Surrogate-model predictions

alpha-quartz silica (P3221), antimony–boron complex (Sb_Si–B_Si) by estimated HSE06 hybrid DFT → binding energy (positive if they attract) (B_Si(-1) + Sb_Si(-1) → B_Si–Sb_Si(-2)) -0.25 eV
α-alumina, vacancy–phosphorus complex (V_O–P_O) by ML-HSE06 hybrid DFT → binding energy (positive if they attract) (P_O(0) + v_O(+1) → P_O–v_O(+1)) 2.08 eV
HZO (Pc), zinc–gallium complex (Zn_Hf–Ga_O), ordered mixed crystal by surrogate HSE06 hybrid DFT → binding energy (positive if they attract) (Ga_O(+1) + Zn_Hf(-2) → Ga_O–Zn_Hf(-1)) 1.96 eV
IGZO (P2/m), zinc–hafnium complex (Zn_i–Hf_Zn), ordered mixed crystal by surrogate HSE06 hybrid DFT → binding energy (positive if they attract) (Hf_Zn(+2) + Zn_i(+2) → Hf_Zn–Zn_i(+4)) -1.21 eV
ferroelectric orthorhombic hafnium oxide, tantalum–beryllium complex (Ta_Hf–Be_Hf) by ML-HSE06 hybrid DFT → binding energy (positive if they attract) (Be_Hf(-2) + Ta_Hf(-3) → Be_Hf–Ta_Hf(-5)) -0.46 eV
rutile germanium dioxide, tellurium–fluorine complex (Te_O–F_O) by ML-HSE06 hybrid DFT → binding energy (positive if they attract) (Fermi level at mid-gap) 0.42 eV
3C-SiC (F-43m), As on Si's site next to Li on Si's site by estimated HSE06 hybrid DFT (remark: shallow levels aren't counted) → transition level above valence band (+1/0) 0.14 eV
molybdenite (molybdenum disulfide) (P63/mmc), tantalum–gallium complex (Ta_Mo–Ga_Mo) by estimated HSE06 hybrid DFT → binding energy (positive if they attract) (Ga_Mo(-1) + Ta_Mo(-1) → Ga_Mo–Ta_Mo(-2)) -0.44 eV
zincblende gallium arsenide (F-43m), hydrogen–sodium complex (H_i–Na_Ga) by estimated HSE06 hybrid DFT → binding energy (positive if they attract) (Na_Ga(-2) + H_i(+1) → Na_Ga–H_i(-1)) 1.3 eV
β-Si3N4 (P63/m), Li on Si's site next to interstitial Be by ML-estimated HSE06 hybrid DFT → binding energy (positive if they attract) (between neutral defects) 8.07 eV
c-silicon, chromium–cobalt complex (Cr_i–Co_i) by ML-estimated HSE06 hybrid DFT → binding energy (positive if they attract) (between neutral defects) 0.58 eV
beta-gallium oxide, silicon–rhenium complex (Si_Ga–Re_Ga) by ML-estimated HSE06 hybrid DFT → binding energy (positive if they attract) (Re_Ga(+1) + Si_Ga(+1) → Re_Ga–Si_Ga(+2)) -0.33 eV